Estimates for ideal, clean interfaces

## barium chloride (100) [Pnma]/boron phosphide (110) [F$\bar{4}$3m]
ML-estimated r²SCAN+rVV10 results
ideal work of separation: 0.7 J/m^2

## Nb$_2$AlC(0001) [P6$_3$/mmc]/Cu$_2$MgSiSe$_4$(110) [Pmn2$_1$]
ML-estimated r²SCAN+rVV10 results
remark: this method failed a lab check: work of separation
ideal work of separation: 2.4 J/m^2

## Ti$_6$Ge$_5$(010) [Ibam]/LaCuO$_3$(01$\bar{1}$2) [R$\bar{3}$c]
ML-estimated r²SCAN+rVV10 results
ideal work of separation: 5.8 J/m^2

## lanthanum monoselenide (100) [Fm$\bar{3}$m]/zirconium nitride (100) [Fm$\bar{3}$m]
ML-estimated r²SCAN+rVV10 results
ideal work of separation: 1 J/m^2

## copper dialuminide (110) [I4/mcm]/gallium(II) sulfide (0001) [P6$_3$/mmc]
ML-estimated r²SCAN+rVV10 results
remark: this method failed a lab check: work of separation
ideal work of separation: 0.4 J/m^2

## Hf$_5$Te$_4$(110) [I4/m]/Pm(0001) [P6$_3$/mmc]
ML-estimated r²SCAN+rVV10 results
ideal work of separation: 1.8 J/m^2

## vanadium(100) [Im$\bar{3}$m]/LaGa$_2$(10$\bar{1}$2) [P6/mmm]
ML-estimated r²SCAN+rVV10 results
ideal work of separation: 3.5 J/m^2

## Cs$_2$P$_3$(111) [Fmmm]/cadmium bromide (0001) [P6$_3$mc]
ML-estimated r²SCAN+rVV10 results
ideal work of separation: 0.3 J/m^2

## lutetium monosulfide (100) [Fm$\bar{3}$m]/titanium trialuminide (001) [I4/mmm]
ML-estimated r²SCAN+rVV10 results
ideal work of separation: 2.7 J/m^2

## Pt$_2$B(0001) [P6$_3$/mmc]/silver subfluoride (01$\bar{1}$1) [P$\bar{3}$m1]
ML-estimated r²SCAN+rVV10 results
ideal work of separation: 2.2 J/m^2

## Zr$_2$N$_2$S(0001) [P6$_3$/mmc]/aluminum nitride (0001)A [P6$_3$mc]
ML-estimated r²SCAN+rVV10 results
ideal work of separation: 3.3 J/m^2

## nickel monoboride (110) [Cmcm]/aluminum(111) [Fm$\bar{3}$m]
ML-estimated r²SCAN+rVV10 results
ideal work of separation: 3.1 J/m^2

## NdPt$_2$(111) [Fd$\bar{3}$m]/CaZn$_2$As$_2$(0001) [P$\bar{3}$m1]
ML-estimated r²SCAN+rVV10 results
remark: this method failed a lab check: work of separation
ideal work of separation: 2 J/m^2

## yttrium hexaboride (111) [Pm$\bar{3}$m]/BaNb$_7$O$_9$(001) [P4/mmm]
ML-estimated r²SCAN+rVV10 results
ideal work of separation: 0.9 J/m^2

## LaCu$_2$(0001) [P6/mmm]/silicon carbide (100) [F$\bar{4}$3m]
ML-estimated r²SCAN+rVV10 results
remark: this method failed a lab check: work of separation
ideal work of separation: 4.2 J/m^2

## P-3m1 Sb2Te(0001) on P42/nmc ZrO2(101)
ML-estimated r²SCAN+rVV10 results
remark: this method failed a lab check: work of separation
ideal work of separation: 0.4 J/m^2

## C2/m TaAs2(10-1) on Fm-3m Rh(110)
ML-estimated r²SCAN+rVV10 results
ideal work of separation: 3.4 J/m^2

## tantalum nitride (11$\bar{2}$0) [P$\bar{6}$2m]/niobium nitride (10$\bar{1}$0) [P$\bar{6}$m2]
ML-estimated r²SCAN+rVV10 results
ideal work of separation: 2.3 J/m^2

## Fm-3m SrF2(110) on Amm2 BaTiO3(010)
ML-estimated r²SCAN+rVV10 results
ideal work of separation: 0.9 J/m^2

## cesium auride (110) [Pm$\bar{3}$m]/calcium sulfide (100) [Fm$\bar{3}$m]
ML-estimated r²SCAN+rVV10 results
ideal work of separation: 0.5 J/m^2

## P6/mmm SrPd5(10-10) on P63/mmc WS2(0001)
ML-estimated r²SCAN+rVV10 results
remark: this method failed a lab check: work of separation
ideal work of separation: 1.1 J/m^2

## CuAu(101)–rock salt-type zirconium nitride (001) interface
ML-estimated r²SCAN+rVV10 results
remark: this method has passed no lab check, and failed one on pairs that react
ideal work of separation: 2.3 J/m^2

## Cmcm FeAl6(100) on Cmcm Hf3AlN(010)
ML-estimated r²SCAN+rVV10 results
ideal work of separation: 3.6 J/m^2

## calcium(111)–Ta-ended 211 MAX-type Ta$_2$AlC(0001) interface
ML-estimated r²SCAN+rVV10 results
remark: this method has passed no lab check, and failed one on pairs that react
ideal work of separation: 2.3 J/m^2

## pentamolybdenum trisilicide (110) [I4/mcm]/barium stannate (110) [Pm$\bar{3}$m]
ML-estimated r²SCAN+rVV10 results
remark: this method failed a lab check: work of separation
ideal work of separation: 2.7 J/m^2

## Be(0001) on Ti-ended Ti2GaC(0001) (211 MAX structure)
ML-estimated r²SCAN+rVV10 results
remark: this method has passed no lab check, and failed one on pairs that react
ideal work of separation: 4.4 J/m^2

## pentatitanium trisilicide (10$\bar{1}$1) [P6$_3$/mcm]/magnesium diboride (10$\bar{1}$0) [P6/mmm]
ML-estimated r²SCAN+rVV10 results
ideal work of separation: 5 J/m^2

## P63/mmc Ti2AlN(0001) on R-3m YOF(01-12)
ML-estimated r²SCAN+rVV10 results
remark: this method failed a lab check: work of separation
ideal work of separation: 1.8 J/m^2

## scandium trialuminide (100) [Pm$\bar{3}$m]/nickel nitride (0001) [P6$_3$22]
ML-estimated r²SCAN+rVV10 results
ideal work of separation: 4.3 J/m^2

## barium stannate (100) [Pm$\bar{3}$m]/lead sulfide (110) [Fm$\bar{3}$m]
ML-estimated r²SCAN+rVV10 results
ideal work of separation: 1.1 J/m^2

## Pnma HfSi(110) on P6/mmm TiB2(0001)
ML-estimated r²SCAN+rVV10 results
ideal work of separation: 4.1 J/m^2

## Ti$_2$AlC(0001) [P6$_3$/mmc]/Nb$_3$Au(110) [Pm$\bar{3}$n]
ML-estimated r²SCAN+rVV10 results
ideal work of separation: 4.3 J/m^2